Machine-learning estimates, not calculations

Fd-3m LaNi2(110) on R-3m RbSmSe2(10-14); surrogate r²SCAN+rVV10 (remark: this method failed a lab check: work of separation); interface separation energy: 1.1 J/m²
orthorhombic PtGe2 (010) grown on orthorhombic Ag2SO4 (111); surrogate r²SCAN+rVV10 (remark: this method failed a lab check: work of separation); interface separation energy: 1.1 J/m²
cubic CuI (111)B grown on rhombohedral Sb2Te2Se (0001); surrogate r²SCAN+rVV10; interface separation energy: 0.3 J/m²
P4/mbm Mo3B2(110) on P-3m1 SrMg2Sb2(0001); surrogate r²SCAN+rVV10 (remark: this method failed a lab check: work of separation); interface separation energy: 1.9 J/m²